Estimates for ideal, clean interfaces

Within ML-r2SCAN+rVV10, the interface between Cr(110) and Ta-terminated Ta2B(001) (remark: this method has passed no lab check, and failed one on pairs that react) is found to have a work of separation of 4.62 J m⁻².

Pm-3m VIr3(100) on R-3m KSmS2(10-14) was studied in ML-r2SCAN+rVV10 (remark: this method failed a lab check: work of separation), where its work of separation equals 1.87 J m⁻².

Within ML-r2SCAN+rVV10, the tetragonal SrCu2O2(100)/tetragonal Bi2O2Se(112) interface is found to have a work of separation of 0.96 J m⁻².

Within ML-r2SCAN+rVV10, the interface between CuPd(110) and N-terminated Ta2N(11−21) (remark: this method has passed no lab check, and failed one on pairs that react) is found to have a work of separation of 2.63 J m⁻².

the tetragonal TiAl3(101)/cubic TmMg(100) interface was studied in ML-r2SCAN+rVV10, where its work of separation equals 2.86 J m⁻².

Within ML-r2SCAN+rVV10, the fcc Au(100)/Cu3Au-type PaIr3(100) interface is found to have a work of separation of 3.59 J m⁻².

Within ML-r2SCAN+rVV10, the orthorhombic CrB(010)/trigonal CaSb2O6(10-12) interface (remark: this method failed a lab check: work of separation) is found to have a work of separation of 2.56 J m⁻².

Within ML-r2SCAN+rVV10, the cubic Pd3Sn(110)/scheelite-type ZrGeO4(112) interface (remark: this method failed a lab check: work of separation) is found to have a work of separation of 1.46 J m⁻².

Within ML-r2SCAN+rVV10, Pnnm CuSe2(001) on Pnma YAlO3(110) (remark: this method failed a lab check: work of separation) is found to have a work of separation of 0.6 J m⁻².

the cubic NbO(100)/tetragonal AgGaS2(101) interface was studied in ML-r2SCAN+rVV10 (remark: this method failed a lab check: work of separation), where its work of separation equals 1.99 J m⁻².

the B2 VTc(100)/tetragonal CrO2(110) interface was studied in ML-r2SCAN+rVV10, where its work of separation equals 4.76 J m⁻².

the rhombohedral NaScO2(10-14)/cubic InSb(110) interface was studied in ML-r2SCAN+rVV10, where its work of separation equals 0.42 J m⁻².

the monoclinic Nb2Se(001)/rhombohedral NiS(02-21) interface was studied in ML-r2SCAN+rVV10, where its work of separation equals 1.25 J m⁻².

Within ML-r2SCAN+rVV10, the cubic FeCo(110)/tetragonal CuGaTe2(110) interface (remark: this method failed a lab check: work of separation) is found to have a work of separation of 1.86 J m⁻².

Pm-3m YB6(111) on R-3m La2GeI2(0001) was studied in ML-r2SCAN+rVV10 (remark: this method failed a lab check: work of separation), where its work of separation equals 0.34 J m⁻².

the tetragonal TaO2(110)/tetragonal Ta4N5(001) interface was studied in ML-r2SCAN+rVV10, where its work of separation equals 1.63 J m⁻².

Within ML-r2SCAN+rVV10, the hexagonal AuSn(10-10)/tetragonal Sr2ZnN2(001) interface (remark: this method failed a lab check: work of separation) is found to have a work of separation of 0.87 J m⁻².

the orthorhombic CrB(111)/cubic PtAl(100) interface was studied in ML-r2SCAN+rVV10, where its work of separation equals 2.95 J m⁻².

Pm-3m NdCd(100) on P21/m ZrS3(001) was studied in ML-r2SCAN+rVV10 (remark: this method failed a lab check: work of separation), where its work of separation equals 2.64 J m⁻².

Within ML-r2SCAN+rVV10, C2/m TiO(20-1) on I4/mmm Gd2BiO2(001) is found to have a work of separation of 2.44 J m⁻².

the tetragonal CuAl2(211)/SiO2(100) [I-42d] interface was studied in ML-r2SCAN+rVV10 (remark: this method failed a lab check: work of separation), where its work of separation equals 2.21 J m⁻².

Within ML-r2SCAN+rVV10, the CsCl-type YbPd(111)/tetragonal ZrAl3(001) interface is found to have a work of separation of 3.41 J m⁻².

the rhombohedral Ti5Al2C3(0001)/trigonal BaMg2Bi2(0001) interface was studied in ML-r2SCAN+rVV10 (remark: this method failed a lab check: work of separation), where its work of separation equals 2.12 J m⁻².

the tetragonal CoPt(100)/cubic CdSe(110) interface was studied in ML-r2SCAN+rVV10 (remark: this method failed a lab check: work of separation), where its work of separation equals 1.48 J m⁻².

the rock-salt LiF(100)/tetragonal MnF2(100) interface was studied in ML-r2SCAN+rVV10, where its work of separation equals 0.45 J m⁻².

C2/m TiO(20-1) on Im-3m Li(110) was studied in ML-r2SCAN+rVV10, where its work of separation equals 1.38 J m⁻².

Within ML-r2SCAN+rVV10, the rhombohedral Ti2O3(0001)/C15 NdMg2(111) interface is found to have a work of separation of 2.17 J m⁻².

the orthorhombic ZrPtGe(100)/rock-salt HoS(100) interface was studied in ML-r2SCAN+rVV10, where its work of separation equals 2.27 J m⁻².

Within ML-r2SCAN+rVV10, the orthorhombic ZnSiN2(010)/M'-GdTaO4(001) interface is found to have a work of separation of 2.59 J m⁻².

the trigonal La2O3(0001)/orthorhombic InVO4(010) interface was studied in ML-r2SCAN+rVV10, where its work of separation equals 0.85 J m⁻².

the fcc Ni(111)/orthorhombic Ag2BaSnS4(100) interface was studied in ML-r2SCAN+rVV10 (remark: this method failed a lab check: work of separation), where its work of separation equals 1.83 J m⁻².

the interface between Re(0001) and anatase-type TiO2(101) was studied in ML-r2SCAN+rVV10 (remark: this method failed a lab check: a work of adhesion's change between two substrates), where its work of separation equals 1.29 J m⁻².